Machine-learning estimates, not calculations

surrogate HSE06 run on cubic Y2O3 in Ia-3, C on Y's site next to interstitial vanadium (V, which isn't a vacancy) finished: association energy (neutral defects, positive means attraction) = 3.83 eV
ML-HSE06 run on 2H-MoS2 in P63/mmc, nearest-neighbour configuration of one I atom in place of a host S atom and a vacant Mo site finished: binding energy (positive if they attract) (Fermi level at mid-gap) = 1.71 eV
estimated HSE06 run on cubic BN, Fe atom occupying a B site paired with Ga substituting for B finished: reaction energy gain for Fe_B(+2) + Ga_B(0) → Fe_B–Ga_B(+2) = 0.2 eV
estimated HSE06 run on Si-I, Ag on Si's site next to Sn on Si's site finished: binding energy (positive if they attract) (between neutral defects) = 0.29 eV
ML-HSE06 run on m-HfO2, nearest-neighbor pair of an O interstitial and Mg at a Hf site finished: binding energy for all-neutral constituents = 1.41 eV
ML-predicted HSE06 run on crystalline InGaZnO4, with Ga and Zn ordered in rows, In on Ga's site next to interstitial Fe finished: binding energy (attraction positive) for In_Ga(0) + Fe_i(+3) → In_Ga–Fe_i(+3) = -0.06 eV
surrogate HSE06 run on tetragonal SrTiO3, substitutional La on the Sr site immediately neighbouring Zr on the Ti sublattice finished: charge-conserving binding energy for La_Sr(+1) + Zr_Ti(0) → La_Sr–Zr_Ti(+1) = -0.19 eV
ML-HSE06 run on monoclinic Ga2O3, Hf on Ga's site next to Mo on Ga's site finished: charge-conserving binding energy for Hf_Ga(+1) + Mo_Ga(+2) → Hf_Ga–Mo_Ga(+3) = -0.69 eV
surrogate HSE06 run on alpha-quartz SiO2, Be_Si-P_O complex finished: energy lowering upon pairing, Be_Si(-2) + P_O(-1) → Be_Si–P_O(-3) = -1.36 eV
surrogate HSE06 run on zinc-blende SiGe in F-43m, nearest-neighbour pair of C occupying one Ge site and an interstitial C atom, an ordered alloy finished: reaction energy gain for C_Ge(0) + C_i(-1) → C_Ge–C_i(-1) = 1.36 eV
ML-estimated HSE06 run on zinc-blende GaP, selenium in place of one phosphorus atom next to an extra, interstitial cobalt atom finished: binding energy for E_F pinned at mid-gap = -0.43 eV
ML-HSE06 run on wurtzite GaN, Mg on Ga's site next to interstitial Co finished: energy gain upon Mg_Ga(-1) + Co_i(+1) → Mg_Ga–Co_i(0) = 0.77 eV
surrogate HSE06 run on C in Fd-3m, K_C-C_i complex finished: neutral complex dissociation energy = 5.22 eV
estimated HSE06 run on hexagonal La2O3, complex of N at an O site and a Co interstitial finished: binding energy of the neutral pair = 2.32 eV
ML-estimated HSE06 run on rhombohedral LaAlO3, Y atom occupying an Al site beside Si substituting for Al finished: neutral complex dissociation energy = 0.14 eV
ML-predicted HSE06 run on hafnon, HfSiO4, Nb on the Hf sublattice and the N-on-O substitution side by side finished: binding energy for N_O(-1) + Nb_Hf(-1) → N_O–Nb_Hf(-2) = -0.21 eV
estimated HSE06 run on ZB GaAs, Ga_As-Ni_Ga complex finished: stabilization energy of the pair in Ga_As(+1) + Ni_Ga(-1) → Ga_As–Ni_Ga(0) = 0.96 eV
ML-estimated HSE06 run on zinc-blende ZnS, nearest-neighbor pair of substitutional K on the Zn sublattice and C in place of one S atom finished: binding energy for C_S(+2) + K_Zn(+1) → C_S–K_Zn(+3) = 2.01 eV
ML-predicted HSE06 run on rock-salt MgO, N on O's site next to Se on O's site finished: pair binding energy at total charge +1 = 1.16 eV
ML-predicted HSE06 run on Si2N2O in Cmc21, Te substituting for O as a nearest neighbour of a single C atom replacing Si finished: E_B (neutral) = 1.75 eV
estimated HSE06 run on germanium, Sb-on-Ge substitution immediately neighbouring the B-on-Ge substitution finished: binding energy (positive if they attract) (Fermi level at mid-gap) = 0.34 eV
estimated HSE06 run on zinc-blende GaSb, nearest-neighbour configuration of Ca occupying one Ga site and one Se atom in place of a host Sb atom finished: binding energy in the neutral charge state = 1.54 eV
ML-HSE06 run on cubic CaF2, chlorine substituting for fluorine next to indium on the calcium site finished: energy released by the reaction Cl_F(+2) + In_Ca(+1) → Cl_F–In_Ca(+3) = -0.56 eV
ML-HSE06 run on 4H-SiC in P63mc, Ca replacing a Si atom paired with a H atom at an interstitial site finished: defect-pair binding energy for Ca_Si(-1) + H_i(+1) → Ca_Si–H_i(0) = 2.19 eV
ML-estimated HSE06 run on α-Al2O3, 1NN complex of the V_O defect with a single P atom replacing O finished: binding energy (positive if they attract) (between neutral defects) = 1.8 eV
ML-HSE06 run on wurtzite AlN, single Ga atom replacing Al adjacent to Ba at a site normally held by Al finished: charge-conserving binding energy for Ba_Al(+1) + Ga_Al(0) → Ba_Al–Ga_Al(+1) = 0.14 eV
surrogate HSE06 run on wurtzite ZnO, complex of interstitial K and a vacant Zn site at nearest-neighbour separation finished: binding energy with the Fermi level at the conduction band's bottom = 2.38 eV
ML-HSE06 run on beta-Si3N4 in P63/m, In on Si's site next to a vacancy of Si finished: binding energy (positive if they attract) (Fermi level at the valence band's top) = 2.08 eV
ML-estimated HSE06 run on monoclinic ZrO2, nearest-neighbor pair of a W_Zr substitution and a F_O substitution finished: binding energy (positive if they attract) (F_O(+1) + W_Zr(+2) → F_O–W_Zr(+3)) = -0.38 eV
ML-predicted HSE06 run on zircon-type ZrSiO4, Mg substituting for Zr in the first coordination shell of one Y atom in place of a host Si atom finished: binding energy of the complex formed via Mg_Zr(+1) + Y_Si(+1) → Mg_Zr–Y_Si(+2) = 1.32 eV
surrogate HSE06 run on tetragonal GeO2, substitutional Y on the Ge site adjacent to the Si-on-O substitution finished: Fermi-level-dependent binding energy at the valence band's top = 2.94 eV
ML-predicted HSE06 run on bixbyite In2O3, one S atom in place of a host O atom and the Br_O substitutional defect side by side finished: binding energy, neutral complex from neutral partners = 0.21 eV